compound	symmetry	system	method	result
cubic Sc-Ru-Mo compound Sc<sub>5</sub>Ru<sub>4</sub>Mo	F-43m, cubic	-	ML-r2SCAN meta-GGA	A<sub>U</sub> 0.54
monoclinic Si<sub>2</sub>GeH<sub>4</sub>C<sub>4</sub>O<sub>9</sub>	C2/m, monoclinic	-	ML-r2SCAN+rVV10 shifted to the HSE06 gap	RI at 589 nm (along c) 1.63
RbLi6NbO6	R-3m	-	ML-HSE06 hybrid DFT	estimated direct band gap 5.67 eV
monoclinic lithium magnesium manganese oxide (Li<sub>2</sub>Mg<sub>6</sub>Mn<sub>5</sub>O<sub>10</sub>)	P2<sub>1</sub>, monoclinic	at 300 kelvin	ML-r2SCAN+U	heat-capacity-weighted anharmonic linewidth (% of frequency) 2.41